Machine-learning estimates, not calculations

crystal & space group & system & theory & result \\
\hline
4H-SiC & - & pair made of interstitial F and interstitial N (F(i)–N(i)) & estimated HSE06 & binding energy (F(i)[1+] + N(i)[1+] -> (F(i)-N(i))[2+], positive if bound) 1.7 eV \\
cubic diamond (C) & - & pair made of substitutional Bi and substitutional P (BiC–PC) & estimated HSE06 & binding energy (Bi(C)[1+] + P(C)[1+] -> (Bi(C)-P(C))[2+], positive if bound) -2.95 eV \\
α-Al2O3 & R-3c & Li on Al's site next to Sn on Al's site & estimated HSE06 & binding energy (Li(Al)[1-] + Sn(Al)[1+] -> (Li(Al)-Sn(Al))[0], positive if bound) 0.8 eV \\
wurtzite GaN & P63mc & Ag on Ga's site next to La on Ga's site & ML-HSE06 & binding energy (Ag(Ga)[2-] + La(Ga)[0] -> (Ag(Ga)-La(Ga))[2-], positive if bound) 0.15 eV \\
α-quartz SiO2 & P3221 & pair made of As substituting for Si and interstitial Li (As(Si)–Li(i)) & surrogate HSE06 & binding energy (neutral pair from neutral constituents, positive if bound) 4.89 eV \\
beta-Ga2O3 & C2/m & Mg on Ga's site next to Nb on Ga's site & estimated HSE06 & binding energy (Mg(Ga)[1-] + Nb(Ga)[0] -> (Mg(Ga)-Nb(Ga))[1-], positive if bound) 0.06 eV \\
monoclinic HfO2 & - & pair made of Al substituting for Hf and interstitial Cr (Al(Hf)–Cr(i)) & ML-estimated HSE06 & binding energy (Al(Hf)[1-] + Cr(i)[4+] -> (Al(Hf)-Cr(i))[3+], positive if bound) 2.36 eV \\
Ge-I & - & pair made of interstitial F and interstitial N (F(i)–N(i)) & surrogate HSE06 & binding energy (F(i)[1-] + N(i)[1+] -> (F(i)-N(i))[0], positive if bound) 1.32 eV \\
2H-MoS2 & P63/mmc & vacancy of Mo next to interstitial Cr & estimated HSE06 & binding energy (Va(Mo)[1-] + Cr(i)[2+] -> (Va(Mo)-Cr(i))[1+], positive if bound) 2.25 eV \\
rutile SnO2 & P42/mnm & pair made of I substituting for O and interstitial Be (I(O)–Be(i)) & surrogate HSE06 & binding energy (I(O)[1+] + Be(i)[2+] + 2 e⁻ -> (I(O)-Be(i))[1+], positive if bound) -0.29 eV \\
anatase TiO2 & I41/amd & pair made of In substituting for Ti and interstitial H (In(Ti)–H(i)) & ML-estimated HSE06 & binding energy (Fermi level at the host's own trapped hole's level, positive if bound) -0.09 eV \\
diamond cubic Si & Fd-3m & Re on Si's site next to interstitial O & ML-HSE06 & binding energy (Re(Si)[2+] + O(i)[0] -> (Re(Si)-O(i))[2+], positive if bound) 0.29 eV \\
monoclinic ZrO2 & P21/c & pair made of Ga substituting for Zr and interstitial N (Ga(Zr)–N(i)) & surrogate HSE06 & binding energy (Ga(Zr)[1+] + N(i)[3+] -> (Ga(Zr)-N(i))[4+], positive if bound) 1.73 eV \\
ordered Hf0.5Zr0.5O2 & Pc & pair made of antisite O on the Hf sublattice and Sr substituting for Zr (OHf–SrZr), an ordered alloy & ML-estimated HSE06 & binding energy (O(Hf)[1+] + Sr(Zr)[2-] -> (O(Hf)-Sr(Zr))[1-], positive if bound) 1.54 eV \\
hexagonal La2O3 & P-3m1 & pair made of Hf substituting for La and Nb substituting for La (HfLa–NbLa) & ML-HSE06 & binding energy (neutral pair from neutral constituents, positive if bound) 0.4 eV \\
zincblende GaAs & - & pair made of F substituting for As and O substituting for As (FAs–OAs) & surrogate HSE06 & binding energy (neutral pair from neutral constituents, positive if bound) 0.98 eV \\
2H-WSe2 & P63/mmc & Te on Se's site next to interstitial Se & ML-HSE06 & binding energy (neutral pair from neutral constituents, positive if bound) -0.03 eV \\
bixbyite In2O3 & Ia-3 & vacancy of O next to interstitial Cr & surrogate HSE06 & binding energy (Va(O)[2+] + Cr(i)[3+] -> (Va(O)-Cr(i))[5+], positive if bound) -1.66 eV \\
cubic GaSb & - & pair made of W substituting for Ga and a vacant Sb site (WGa–VSb) & ML-predicted HSE06 & binding energy (W(Ga)[1-] + Va(Sb)[1-] -> (W(Ga)-Va(Sb))[2-], positive if bound) 1.07 eV \\
wurtzite AlN & P63mc & As on N's site next to B on Al's site & ML-HSE06 & binding energy (As(N)[2+] + B(Al)[1+] -> (As(N)-B(Al))[3+], positive if bound) 2.03 eV \\
zinc-blende InP & F-43m & Cd on In's site next to Ta on In's site & surrogate HSE06 & binding energy (Cd(In)[1-] + Ta(In)[1+] -> (Cd(In)-Ta(In))[0], positive if bound) 0.34 eV \\